Approximate values from a learned model

Task: estimate the ML-r2SCAN result for monoclinic Sr₃Ca₃Al₂Ga₂As₈ (P2₁/c).
Answer: r2SCAN gap without SOC 1.0 eV

Task: estimate the ML-r2SCAN result for MgTiO3 (R3c).
Answer: r2SCAN gap without SOC 3.8 eV

Task: estimate the ML-r2SCAN result for monoclinic K₅ScGe₃₀Sb₂ (C2/m).
Answer: r2SCAN gap without SOC 0.4 eV

Task: estimate the ML-r2SCAN result for monoclinic KFrTlF₅ (C2/c).
Answer: r2SCAN gap without SOC 3.8 eV